Approximate values from a learned model

ML-r2SCAN+rVV10 run on trigonal KCa₂NbI₄O₃ in P3̄, No. 147, temperature: 300 K finished: lattice thermal conductivity κ_pure of isotopically pure material = 1.07 W/m·K
ML-RPBE run on Sn7N8 in Fm-3m, (100) surface finished: H adsorption energy (RPBE) = -0.78 eV